Surrogate-model predictions

With estimated r²SCAN+rVV10, we obtain for SiO2 (101) (I-42d) on an orthorhombic SrCaSi (100) substrate an interfacial work of separation of 2.23 J m⁻².
With estimated r²SCAN+rVV10, we obtain for cubic TiW (100) [bcc (100)] on a tetragonal Rb2HgO2 (001) substrate (remark: this method failed a lab check: work of separation) an interfacial work of separation of 2.31 J m⁻².
Calculations on B2 YAg (110) on a cubic NiAl (110) substrate with estimated r²SCAN+rVV10 yield an interfacial work of separation of 2.6 J m⁻².
With estimated r²SCAN+rVV10, we obtain for P4/mmm TiAlN2(110) [rock salt (100)] on Cmce Ga(111) an interfacial work of separation of 1.19 J m⁻².
With estimated r²SCAN+rVV10, we obtain for Ce(001) on Ni2Si(101) (Co2Si structure) (remark: this method has passed no lab check, and failed one on pairs that react) an interfacial work of separation of 3.54 J m⁻².
Calculations on bcc Nb (100) on a CsCl-type TbZn (111) substrate with estimated r²SCAN+rVV10 yield an interfacial work of separation of 3.12 J m⁻².
With estimated r²SCAN+rVV10, we obtain for cubic ScPd3 (100) on a cubic Cu3TaSe4 (100) substrate (remark: this method failed a lab check: work of separation) an interfacial work of separation of 1.48 J m⁻².
Calculations on R3m NiS(11-20) on Fdd2 Y3Ge5(001) with estimated r²SCAN+rVV10 yield an interfacial work of separation of 1.68 J m⁻².
Calculations on tetragonal Y2BiO2 (001) on a cubic Na2S (111) substrate with estimated r²SCAN+rVV10 (remark: this method failed a lab check: work of separation) yield an interfacial work of separation of 0.58 J m⁻².
Calculations on cubic LaCd (100) on a tetragonal TiGa3 (112) substrate with estimated r²SCAN+rVV10 yield an interfacial work of separation of 2.36 J m⁻².
Calculations on tetragonal CoPt (001) on a hexagonal NdGa2 (0001) substrate with estimated r²SCAN+rVV10 yield an interfacial work of separation of 4.04 J m⁻².
With estimated r²SCAN+rVV10, we obtain for bcc Na (110) on a brownmillerite Ba2In2O5 (100) substrate (remark: this method failed a lab check: work of separation) an interfacial work of separation of 2.18 J m⁻².
Calculations on cubic TiN (100) on a tetragonal V8N (100) substrate with estimated r²SCAN+rVV10 yield an interfacial work of separation of 3.6 J m⁻².
Calculations on tetragonal Nb5Se4 (100) on a rock-salt TbN (100) substrate with estimated r²SCAN+rVV10 (remark: this method failed a lab check: work of separation) yield an interfacial work of separation of 0.51 J m⁻².
Calculations on cubic Nb3Ge (100) on a tetragonal Hf5Te4 (100) substrate with estimated r²SCAN+rVV10 yield an interfacial work of separation of 2.52 J m⁻².
With estimated r²SCAN+rVV10, we obtain for D022 NbGa3 (101) on a rock-salt TmN (100) substrate (remark: this method failed a lab check: work of separation) an interfacial work of separation of 1.7 J m⁻².
With estimated r²SCAN+rVV10, we obtain for cubic AuZn (100) on a rhombohedral AgScO2 (01-12) substrate (remark: this method failed a lab check: work of separation) an interfacial work of separation of 1.52 J m⁻².
With estimated r²SCAN+rVV10, we obtain for orthorhombic Ni2Ge (100) on a rhombohedral NaRhO2 (0001) substrate (remark: this method failed a lab check: work of separation) an interfacial work of separation of 0.98 J m⁻².
Calculations on orthorhombic IrSi (010) on a cubic PtSn2 (110) substrate with estimated r²SCAN+rVV10 yield an interfacial work of separation of 2.28 J m⁻².
Calculations on trigonal Ta2C (0001) on a hexagonal CdS (0001)B substrate with estimated r²SCAN+rVV10 (remark: this method failed a lab check: work of separation) yield an interfacial work of separation of 3.17 J m⁻².
Calculations on α-B6O (01-12) on a wurtzite-derived Zn2PN3 (100) substrate with estimated r²SCAN+rVV10 yield an interfacial work of separation of 3.12 J m⁻².
Calculations on orthorhombic LaGaO3 (001) on a tetragonal CuGaSe2 (110) substrate with estimated r²SCAN+rVV10 yield an interfacial work of separation of 1.26 J m⁻².
Calculations on Pm-3m Ti3AlN(110) on Fm-3m MgO(100) with estimated r²SCAN+rVV10 (remark: this method failed a lab check: work of separation) yield an interfacial work of separation of 1.96 J m⁻².
With estimated r²SCAN+rVV10, we obtain for R-3m RbDyO2(0001) on I-42d MgGeP2(100) an interfacial work of separation of 0.37 J m⁻².